Estimates for ideal, clean interfaces

Within surrogate r2SCAN+rVV10, hexagonal Hf2S(0001)/rhombohedral RbTbS2(10-14) (remark: this method failed a lab check: work of separation) is found to have an ideal work of separation (W_sep) of 1.84 J m⁻².

hexagonal Re(0001)/rhombohedral Ni3S2(10-11) was studied in surrogate r2SCAN+rVV10, where its ideal work of separation (W_sep) equals 2.92 J m⁻².

C40 NbGe2(10-10)/cubic ScPt(110) was studied in surrogate r2SCAN+rVV10, where its ideal work of separation (W_sep) equals 2.52 J m⁻².

P63/mmc Be(10-11) on Pm-3m TmTl(111) was studied in surrogate r2SCAN+rVV10, where its ideal work of separation (W_sep) equals 2.2 J m⁻².

hexagonal Ru7B3(0001)/fcc Co(111) was studied in surrogate r2SCAN+rVV10, where its ideal work of separation (W_sep) equals 4.67 J m⁻².

tetragonal Pd4S(110)/cubic YZn(100) was studied in surrogate r2SCAN+rVV10, where its ideal work of separation (W_sep) equals 4.63 J m⁻².

Within surrogate r2SCAN+rVV10, F-43m InP(110) on Pnma LaYO3(100) is found to have an ideal work of separation (W_sep) of 1.36 J m⁻².

Within surrogate r2SCAN+rVV10, cubic RuGe(110)/cubic Lu2Ti2O7(110) is found to have an ideal work of separation (W_sep) of 0.97 J m⁻².

hexagonal MoSe2(0001)/rhombohedral Al4C3(0001) was studied in surrogate r2SCAN+rVV10, where its ideal work of separation (W_sep) equals 0.59 J m⁻².

tetragonal CoPt(001)/tetragonal Ba3In2O6(001) was studied in surrogate r2SCAN+rVV10 (remark: this method failed a lab check: work of separation), where its ideal work of separation (W_sep) equals 0.99 J m⁻².

Within surrogate r2SCAN+rVV10, cubic Ni3Ge(110)/trigonal V6C5(0001) is found to have an ideal work of separation (W_sep) of 4.99 J m⁻².

fcc Pd(100)/A15 Nb3Au(100) was studied in surrogate r2SCAN+rVV10, where its ideal work of separation (W_sep) equals 4.82 J m⁻².

Within surrogate r2SCAN+rVV10, tetragonal Nb3B2(100)/hexagonal NiSb(10-11) is found to have an ideal work of separation (W_sep) of 4.48 J m⁻².

Within surrogate r2SCAN+rVV10, cubic Laves phase YNi2(111)/hexagonal La(0001) is found to have an ideal work of separation (W_sep) of 2.52 J m⁻².

P213 RhSi(100) on I41/amd YPO4(110) was studied in surrogate r2SCAN+rVV10 (remark: this method failed a lab check: work of separation), where its ideal work of separation (W_sep) equals 0.63 J m⁻².

Within surrogate r2SCAN+rVV10, I4/mmm In(110) on I-42d CuAlTe2(110) (remark: this method failed a lab check: work of separation) is found to have an ideal work of separation (W_sep) of 0.65 J m⁻².

Within surrogate r2SCAN+rVV10, orthorhombic Pt2Ge3(100)/tetragonal MgSiAs2(100) (remark: this method failed a lab check: work of separation) is found to have an ideal work of separation (W_sep) of 2.07 J m⁻².

orthorhombic Nb2C(011)/cubic Ti2C(111) was studied in surrogate r2SCAN+rVV10, where its ideal work of separation (W_sep) equals 4.13 J m⁻².

perovskite Ti3AlN(100)/cubic TiC(100) was studied in surrogate r2SCAN+rVV10, where its ideal work of separation (W_sep) equals 2.83 J m⁻².

hexagonal NiAs(10-10)/cubic PbS(110) was studied in surrogate r2SCAN+rVV10 (remark: this method failed a lab check: work of separation), where its ideal work of separation (W_sep) equals 0.66 J m⁻².

Within surrogate r2SCAN+rVV10, hexagonal Mg(10-10)/cubic Laves phase HfMo2(110) is found to have an ideal work of separation (W_sep) of 2.71 J m⁻².

Within surrogate r2SCAN+rVV10, Zn(0001)/Mo-ended Mo3Si(001) (remark: this method has passed no lab check, and failed one on pairs that react) is found to have a separation work of 2.98 J m⁻².

Within surrogate r2SCAN+rVV10, cubic BaS(100)/rhombohedral RbLaS2(0001) is found to have an ideal work of separation (W_sep) of 0.19 J m⁻².

hexagonal LaZn5(0001)/CsCl-type NdCd(110) was studied in surrogate r2SCAN+rVV10, where its ideal work of separation (W_sep) equals 2.27 J m⁻².